None of the values below was calculated or measured; each is a machine-learned estimate of what the named method would yield. Some random noise has been added.

Within ML-predicted r2SCAN, the minimum segregation energy (interface minus semiconductor interior, at the most favourable site) for the Zr interstitial at the interface of Ti3Cu4 (relaxed from COD 1525233) on Si(001) (remark: an idealized interface) comes to -2.1 eV.
The ML-predicted r2SCAN prediction for the segregation energy per atom (most stable interface position minus a position inside the semiconductor) of a substitutional Sn atom located at the Si(111)/Pt2Si boundary (remark: an idealized interface) is -0.53 eV.
Evaluating the dopant segregation energy for the Au/Ge(001) interface with Zn at an interstitial site (remark: an idealized interface) with ML-predicted r2SCAN gives -2.9 eV.
The value we adopt for the ML-predicted r2SCAN solute segregation energy (energy with the dopant at its preferred interface site less that with it in the semiconductor) of interstitial Mn at the PtAl2 (relaxed from COD 9009032)/Si(110) interface (remark: an idealized interface) is -1.8 eV.
With ML-predicted r2SCAN, the segregation energy for B at a site normally held by Si at the interface of Ti (hcp) on Si(110) (remark: an idealized interface) is -0.6 eV.
Checked the ML-predicted r2SCAN segregation energy (negative when the best interface site is more stable than a site inside the semiconductor) for the Co interstitial at the boundary between SiGe(001) and a film of amorphous Ca0.8Ge0.2O1.2 (remark: an idealized interface; a learned potential made the glass) and got about -0.2 eV.
Based on ML-predicted r2SCAN, the best-site segregation energy (interface minus semiconductor interior) for an interface between VGe2 and Si(111) containing an extra F atom between lattice sites (remark: an idealized interface) is estimated at -2.31 eV.
As for the Fe_i defect at the junction of Co and SiGe(110) (remark: an idealized interface), the solute segregation energy (energy with the dopant at its preferred interface site less that with it in the semiconductor) with ML-predicted r2SCAN comes out at about -3.1 eV.
Checked the ML-predicted r2SCAN dopant segregation energy (positive if the dopant prefers the semiconductor interior to every interface site) for substitutional Al located at the Si(111)/ZrMo2 boundary (remark: an idealized interface) and got -1.11 eV.
As for the Ti interstitial at the boundary between Si(110) and a film of Y (hcp) (remark: an idealized interface), the interfacial segregation energy with ML-predicted r2SCAN comes out at -2.42 eV.
ML-predicted r2SCAN bulk-to-interface segregation energy for TaCr2 on Ge(001) with interstitial Mn at the interface (remark: an idealized interface): -2.4 eV.
